1. alumotantite (aluminum orthotantalate), H at an interstitial site (H_i): an ML model of the study of a defect (r²SCAN, against HSE06's band edges, with one trapped carrier's self-interaction removed) (remark: further charges may be stable) defect's formation energy in mid-gap, under the growth that favours it 0.13 eV
2. AlB6O18ScSr6 (No. 148), Li dopant on a Sr site (LiSr), in the growth regime where the defect forms most readily: ML-r²SCAN with HSE06 band edges (remark: further charges may be stable) formation energy with Fermi level in mid gap -0.04 eV
3. calcium scandium oxide (No. 63), N dopant on an O site (NO), in the growth regime where the defect forms most readily: ML-r²SCAN with HSE06 band edges (remark: further charges may be stable) formation energy with Fermi level in mid gap 1.60 eV
4. TiGeO4 (F-43m), O vacancy, in the growth that favours it most: ML-r²SCAN with HSE06 band edges (remark: further charges may be stable) formation energy with Fermi level in mid gap 1.58 eV
5. silver tetrathioarsenate (No. 31), H at an interstitial site (H_i): an ML model of the study of a defect (r²SCAN, against HSE06's band edges, with one trapped carrier's self-interaction removed) (remark: further charges may be stable) defect's formation energy in mid-gap, under the growth that favours it 1.13 eV
6. ordered AlSe0.5S0.5 (No. 122), P dopant on a S site (PS), in the growth regime where the defect forms most readily: ML-r²SCAN+rVV10 with HSE06 band edges (remark: further charges may be stable) formation energy with Fermi level in mid gap 0.86 eV
7. Ga2InP3 (No. 9), P vacancy (VP), in the growth regime where the defect forms most readily: ML-r²SCAN with HSE06 band edges (remark: further charges may be stable) formation energy with Fermi level in mid gap 2.24 eV
8. InGaAs2 (I-42d), interstitial H, in the growth that favours it most: ML-r²SCAN with HSE06 band edges (remark: further charges may be stable) formation energy with Fermi level in mid gap 1.68 eV
9. BeSnN2 (I-42d), Sc on Be's site, in the growth that favours it most: ML-r²SCAN with HSE06 band edges (remark: further charges may be stable) formation energy with Fermi level in mid gap 0.74 eV
10. Zn3Ni13O16 (P4/mmm), F on O's site, in the growth that favours it most: ML-r²SCAN with HSE06 band edges (remark: further charges may be stable) formation energy with Fermi level in mid gap 0.52 eV
11. calcium orthosilicate (No. 14), Li at an interstitial site (Li_i), in the growth regime where the defect forms most readily: ML-r²SCAN with HSE06 band edges (remark: further charges may be stable) formation energy with Fermi level in mid gap 0.35 eV
12. gallium monophosphide (No. 216), Te dopant on a P site (TeP), in the growth regime where the defect forms most readily: ML-r²SCAN+rVV10 with HSE06 band edges (remark: further charges may be stable) formation energy with Fermi level in mid gap 0.81 eV
13. AsGe2Hg2P3 (No. 5), Li dopant on a Hg site (LiHg), in the growth regime where the defect forms most readily: ML-r²SCAN with HSE06 band edges (remark: further charges may be stable) formation energy with Fermi level in mid gap 0.51 eV
14. C4H2O2SCl2 (No. 15), O self-interstitial (O_i), in the growth regime where the defect forms most readily: ML-r²SCAN with HSE06 band edges (remark: further charges may be stable) formation energy with Fermi level in mid gap 1.56 eV
15. MgGa2C2 (P-3m1), Mg on Ga's site, in the growth that favours it most: ML-r²SCAN with HSE06 band edges (remark: further charges may be stable) formation energy with Fermi level in mid gap 0.73 eV
16. zinc orthosilicate (No. 62), Cr dopant on a Zn site (CrZn), in the growth regime where the defect forms most readily: ML-r²SCAN with HSE06 band edges (remark: further charges may be stable) formation energy with Fermi level in mid gap 0.59 eV
17. Cu2Li2N2Sr (No. 141), Bi at an interstitial site (Bi_i): an ML model of the study of a defect (r²SCAN, against HSE06's band edges) (remark: further charges may be stable) defect's formation energy in mid-gap, under the growth that favours it 5.24 eV
18. Ga4HgSb4Te (No. 160), F dopant on a Te site (FTe), in the growth regime where the defect forms most readily: ML-r²SCAN+rVV10 with HSE06 band edges (remark: further charges may be stable) formation energy with Fermi level in mid gap 1.11 eV
19. Ag2BeS2Se2Si (No. 42), S vacancy (VS), in the growth regime where the defect forms most readily: ML-r²SCAN with HSE06 band edges (remark: further charges may be stable) formation energy with Fermi level in mid gap 1.43 eV
20. Ba2Ca2Hf2PbO12 (C2/c), Na on Ca's site, in the growth that favours it most: ML-r²SCAN with HSE06 band edges (remark: further charges may be stable) formation energy with Fermi level in mid gap 0.20 eV
21. MgMoO4 (P2/c), Mn on Mo's site, in the growth that favours it most: ML-r²SCAN with HSE06 band edges (remark: further charges may be stable) formation energy with Fermi level in mid gap 2.55 eV
22. MgS4Y2 (No. 227), Al dopant on a Mg site (AlMg), in the growth regime where the defect forms most readily: ML-r²SCAN+rVV10 with HSE06 band edges (remark: further charges may be stable) formation energy with Fermi level in mid gap -0.56 eV
23. InNa4O6Sb (No. 5), Ge dopant on an In site (GeIn), in the growth regime where the defect forms most readily: ML-r²SCAN with HSE06 band edges (remark: further charges may be stable) formation energy with Fermi level in mid gap -0.17 eV
24. Zn2Sn2AsP3 (C2), O on As's site, in the growth that favours it most: ML-r²SCAN with HSE06 band edges (remark: further charges may be stable) formation energy with Fermi level in mid gap 1.90 eV
25. ordered AlSb0.5As0.5 (No. 122), Pb dopant on an As site (PbAs), in the growth regime where the defect forms most readily: ML-r²SCAN+rVV10 with HSE06 band edges (remark: further charges may be stable) formation energy with Fermi level in mid gap 1.13 eV
26. niobium(IV) oxide (No. 88), Sr at an interstitial site (Sr_i), in the growth regime where the defect forms most readily: ML-r²SCAN with HSE06 band edges (remark: further charges may be stable) formation energy with Fermi level in mid gap 4.56 eV
27. ordered Mg0.75Zn0.25O (No. 8), Al dopant on a Zn site (AlZn), in the growth regime where the defect forms most readily: ML-r²SCAN with HSE06 band edges (remark: further charges may be stable) formation energy with Fermi level in mid gap -0.80 eV
28. Ca2O4Pu (No. 139), Pu vacancy (VPu), in the growth regime where the defect forms most readily: ML-r²SCAN with HSE06 band edges (remark: further charges may be stable) formation energy with Fermi level in mid gap 3.12 eV
29. diarsenic triselenide (No. 12), In dopant on an As site (InAs), in the growth regime where the defect forms most readily: ML-r²SCAN+rVV10 with HSE06 band edges (remark: further charges may be stable) formation energy with Fermi level in mid gap 0.10 eV
30. Ni2O8Ti3 (No. 62), Nb dopant on a Ti site (NbTi), in the growth regime where the defect forms most readily: ML-r²SCAN with HSE06 band edges (remark: further charges may be stable) formation energy with Fermi level in mid gap 0.06 eV
31. Mg3HgS4 (P-43m), interstitial Cu, in the growth that favours it most: ML-r²SCAN with HSE06 band edges (remark: further charges may be stable) formation energy with Fermi level in mid gap 0.74 eV
32. YAgZrS4 (Imma), Al on Zr's site, in the growth that favours it most: ML-r²SCAN with HSE06 band edges (remark: further charges may be stable) formation energy with Fermi level in mid gap 1.13 eV